ML-r²SCAN+rVV10 predicts that a-Bi0.15Ge0.25As0.3Te0.3 (remark: a learned potential made the glass) has a Young's modulus of 29.0 GPa.
ML-r²SCAN+rVV10 predicts that a-Zr0.71Lu0.19Si0.1O1.91 (remark: a learned potential made the glass) has a Young's modulus of 128 GPa.
ML-r2SCAN predicts that amorphous Co0.71Fe0.16Ni0.13 alloy (remark: a learned potential made the glass; the modulus is about 15% above a fully relaxed glass's) has a Young's modulus of 155 GPa.
ML-r²SCAN+rVV10 gives amorphous As14Te55Se31 (remark: a learned potential made the glass) a Young's modulus of 17.3 GPa.
ML-r2SCAN gives amorphous Sc64Cu19Si17 (remark: a learned potential made the glass; the modulus is about 15% above a fully relaxed glass's) a Young's modulus of 74 GPa.
ML-r²SCAN+rVV10 predicts that a-Sn0.64Mg0.31Nb0.05O1.72 (remark: a learned potential made the glass) has a Young's modulus of 127 GPa.
ML-r²SCAN+rVV10 gives a-Zr0.33N0.23H0.44 (ρ = 2.353 g/cm³) (remark: a learned potential made the glass) a Young's modulus of 163 GPa.
ML-r²SCAN+rVV10 gives amorphous Ni42Ta23Hf18Ti17 oxide (remark: a learned potential made the glass) a Young's modulus of 115 GPa.
ML-r²SCAN+rVV10 predicts that a-Al0.11Se0.89 (remark: a learned potential made the glass) has a Young's modulus of 14.1 GPa.
ML-r²SCAN+rVV10 predicts that a-Ge0.72Ti0.2Zn0.08O1.92 (remark: a learned potential made the glass) has a Young's modulus of 54 GPa.
ML-r²SCAN+rVV10 predicts that a-Si0.73B0.16Ta0.11O1.98 (remark: a learned potential made the glass) has a Young's modulus of 57 GPa.
ML-r²SCAN+rVV10 gives a-Ge0.32As0.06Se0.62 (remark: a learned potential made the glass) a Young's modulus of 16.7 GPa.
ML-r2SCAN gives amorphous Fe83B12Si5 (remark: a learned potential made the glass; the modulus is about 15% above a fully relaxed glass's) a Young's modulus of 160 GPa.
ML-r²SCAN+rVV10 predicts that a-Ge0.12Sb0.47Te0.41 (remark: a learned potential made the glass) has a Young's modulus of 25.3 GPa.
ML-r²SCAN+rVV10 gives a-Zr0.49Ti0.41Nb0.1O2.05 (remark: a learned potential made the glass) a Young's modulus of 127 GPa.
ML-r²SCAN+rVV10 predicts that a-Ge0.55Te0.21Se0.24 (remark: a learned potential made the glass) has a Young's modulus of 34.3 GPa.
ML-r²SCAN+rVV10 gives amorphous Zr62Te38 oxide (remark: a learned potential made the glass) a Young's modulus of 82 GPa.
ML-r²SCAN+rVV10 gives amorphous Si47P19B18Hf16 oxide (remark: a learned potential made the glass) a Young's modulus of 59 GPa.
ML-r²SCAN+rVV10 predicts that a-In0.12As0.1Se0.78 (remark: a learned potential made the glass) has a Young's modulus of 17.5 GPa.
ML-r²SCAN+rVV10 gives amorphous Si53P31H16 at 2.370 g/cm³ (remark: a learned potential made the glass) a Young's modulus of 94 GPa.
ML-r²SCAN+rVV10 gives a-Hf0.65Sc0.25Si0.1O1.88 (remark: a learned potential made the glass) a Young's modulus of 139 GPa.
ML-r²SCAN+rVV10 predicts that a-Hf0.75Sb0.14Te0.11 (remark: a learned potential made the glass) has a Young's modulus of 94 GPa.
ML-r²SCAN+rVV10 gives amorphous Si63B28P9 oxide (remark: a learned potential made the glass) a Young's modulus of 49.4 GPa.
ML-r²SCAN+rVV10 gives a-Si0.51Pb0.26Ta0.23O1.86 (remark: a learned potential made the glass) a Young's modulus of 52.9 GPa.